We used a machine-learned model to estimate what the named method would give for every value below; these are not calculations or measurements. Some random noise has been added.

Within the ML-estimated r²SCAN approximation, the segregation energy per dopant atom for a single Zr interstitial at the interface of Si(100) with an overlayer of a-Al$_2$O$_3$ (remark: an idealized interface; a learned potential made the glass) takes the value -2.5 eV.
System: an extra F atom between lattice sites located at the Si(111)/Mg boundary (remark: an idealized interface); functional: ML-estimated r²SCAN; solute segregation energy (energy with the dopant at its preferred interface site less that with it in the semiconductor): about -3.3 eV.
For the bulk-to-interface transfer energy (dopant energy at the best interface site minus that in the semiconductor) of a single N atom replacing Si placed at the Ti$_2$N-on-Si(100) interface (remark: an idealized interface), ML-estimated r²SCAN yields about -3.1 eV.
ML-estimated r²SCAN predicts the minimum segregation energy (interface minus semiconductor interior, at the most favourable site) for substitutional N on the Si site at the Hf/Si(110) interface (remark: an idealized interface) to be -2.8 eV.
If ML-estimated r²SCAN is used for the vanadium interstitial at the boundary between SiGe(100) and a film of LaSe (remark: an idealized interface), the resulting interfacial segregation energy (energy at the preferred interface site, taking the semiconductor interior as zero) is -2.21 eV.
Modelling a substitutional B atom located at the Ge(110)/VGe$_2$ boundary (remark: an idealized interface) with ML-estimated r²SCAN, one finds that the dopant segregation energy (positive if the dopant prefers the semiconductor interior to every interface site) is about -0.1 eV.
For S substituting for Ge at the buried interface of NiSi$_2$ (fluorite type)-covered Ge(111) (remark: an idealized interface), the ML-estimated r²SCAN interfacial segregation energy (energy at the preferred interface site, taking the semiconductor interior as zero) is -1.95 eV.
The interfacial dopant segregation energy for an interstitial Ti atom where Pt$_3$Si (cementite type) meets Ge(111) (remark: an idealized interface), according to ML-estimated r²SCAN, is about -3.6 eV.
Our ML-estimated r²SCAN estimate of the dopant segregation energy for As on a host lattice site at the interface that Si(110) forms with PtGe$_2$ (CaCl2 type) (remark: an idealized interface) is about -0.6 eV.
For the interface segregation energy (referenced to the dopant inside the semiconductor, negative if the best interface site attracts it) of one N atom in place of a host Si atom sitting between the CoSi$_2$ film and the Si(110) surface (remark: an idealized interface), ML-estimated r²SCAN yields -1.21 eV.
With exchange and correlation described by ML-estimated r²SCAN, the interface segregation energy for an extra Ta atom between lattice sites at an interface site in the Pt$_3$Si (cementite type)/Ge(100) stack (remark: an idealized interface) is about -3.3 eV.
Using ML-estimated r²SCAN, we find that the interface segregation energy for a substitutional B atom at the boundary between Si(111) and a film of V$_4$As$_3$ (remark: an idealized interface) is -0.8 eV.
Density functional theory with ML-estimated r²SCAN puts the bulk-to-interface transfer energy (dopant energy at the best interface site minus that in the semiconductor) for Sn on a host lattice site at the boundary between Si(100) and a film of Y$_2$Au (remark: an idealized interface) at -0.32 eV.
Note on the Au_i defect at the interface of LaCu$_2$ on Si(100) (remark: an idealized interface): dopant segregation energy (best interface site relative to the semiconductor interior, negative if the interface is preferred) with ML-estimated r²SCAN is -3.5 eV.
The best-site segregation energy obtained with ML-estimated r²SCAN for an interface between Mg$_2$La and Si(111) containing S at a site normally held by Si (remark: an idealized interface) is about -3.0 eV.
Note that the ML-estimated r²SCAN interfacial segregation energy for the F_i defect at the interface of Si(110) with an overlayer of Pt$_3$In (remark: an idealized interface) is about -1.4 eV.
The ML-estimated r²SCAN value of the segregation energy for a substitutional Se atom at the interface of HfSi (FeB type) on SiGe(100) (remark: an idealized interface) is -3.0 eV.
Estimated solute segregation energy (energy with the dopant at its preferred interface site less that with it in the semiconductor) for one Mo atom in an interstitial position at the interface that SiGe$_3$(001) forms with a-ZrO$_{1.71}$N$_{0.19}$ (remark: an idealized interface; a learned potential made the glass) (ML-estimated r²SCAN): -1.4 eV.
